Surrogate-model predictions

Compound  Theory  Remark  Work of separation [J/m²]
rhombohedral MgAl<sub>2</sub>Se<sub>4</sub>(0001) on top of cubic PbTe(100)  ML-estimated r2SCAN+rVV10  -  0.26
cubic HoRh(100) on top of trigonal SrZn<sub>2</sub>P<sub>2</sub>(0001)  ML-estimated r2SCAN+rVV10  this method failed a lab check: work of separation  2.62
cubic Ge(100) on top of orthorhombic Rb<sub>2</sub>Se<sub>3</sub>(110)  ML-estimated r2SCAN+rVV10  -  0.69
hexagonal ZrB<sub>2</sub>(11-20) on top of monoclinic LuNbO<sub>4</sub>(010)  ML-estimated r2SCAN+rVV10  this method failed a lab check: work of separation  1.49
I4/mmm PbF4(001) on P-3m1 SnS2(0001)  ML-estimated r2SCAN+rVV10  -  0.2
Cmcm LaRh(010) on P42/nmc HfO2(001)  ML-estimated r2SCAN+rVV10  this method failed a lab check: work of separation  1.17
trigonal MgBr<sub>2</sub>(0001) on top of rhombohedral AgInO<sub>2</sub>(11-20)  ML-estimated r2SCAN+rVV10  -  0.32
monoclinic TaAs<sub>2</sub>(20-1) on top of hexagonal ThIr<sub>5</sub>(10-10)  ML-estimated r2SCAN+rVV10  -  3.29
cubic TmNiSb(100) on top of cubic SrTiO<sub>3</sub>(100)  ML-estimated r2SCAN+rVV10  -  1.68
tetragonal V<sub>5</sub>Si<sub>3</sub>(100) on top of cubic RbBr(100)  ML-estimated r2SCAN+rVV10  this method failed a lab check: work of separation  0.79
trigonal Sb<sub>2</sub>Te(0001) on top of rhombohedral Ti<sub>2</sub>O<sub>3</sub>(0001)  ML-estimated r2SCAN+rVV10  -  1.23
cubic Mo<sub>3</sub>Ga(100) on top of monoclinic NdS<sub>2</sub>(100)  ML-estimated r2SCAN+rVV10  this method failed a lab check: work of separation  1.96
I4/mcm TlInSe2(110) on P42/mnm SnO2(110)  ML-estimated r2SCAN+rVV10  -  0.67
Fd-3m HfW2(111) on Pbcm PbO(100)  ML-estimated r2SCAN+rVV10  this method failed a lab check: work of separation  1.44
tetragonal Ta<sub>3</sub>B<sub>2</sub>(100) on top of tetragonal ScVO<sub>4</sub>(110)  ML-estimated r2SCAN+rVV10  this method failed a lab check: work of separation  2.11
C2/m CoGe(001) on Fd-3m LaRh2(100)  ML-estimated r2SCAN+rVV10  -  3.29
Fm-3m NiSi2(111) on Fm-3m NaI(100)  ML-estimated r2SCAN+rVV10  this method failed a lab check: work of separation  0.32
hexagonal Ta<sub>5</sub>N<sub>6</sub>(0001) on top of trigonal Co<sub>2</sub>AlSi<sub>2</sub>(0001)  ML-estimated r2SCAN+rVV10  -  2.74
trigonal CaMg<sub>2</sub>N<sub>2</sub>(0001) on top of rhombohedral Ca<sub>2</sub>Pt<sub>3</sub>O<sub>8</sub>(0001)  ML-estimated r2SCAN+rVV10  -  1.42
R3m RbIO3(11-20) on Pm-3m K3AuO(110)  ML-estimated r2SCAN+rVV10  -  0.42
cubic PdAs<sub>2</sub>(100) on top of tetragonal K<sub>2</sub>HgO<sub>2</sub>(001)  ML-estimated r2SCAN+rVV10  this method failed a lab check: work of separation  0.38
rhombohedral RbSmS<sub>2</sub>(10-14) on top of cubic SrF<sub>2</sub>(110)  ML-estimated r2SCAN+rVV10  -  0.73
rhombohedral RbLuO<sub>2</sub>(0001) on top of tetragonal AlInAs<sub>2</sub>(100) [zincblende (110)]  ML-estimated r2SCAN+rVV10  -  0.36
tetragonal Ba<sub>2</sub>Nb<sub>5</sub>O<sub>9</sub>(001) on top of tetragonal MgTa<sub>2</sub>O<sub>6</sub>(100)  ML-estimated r2SCAN+rVV10  this method failed a lab check: work of separation  1.33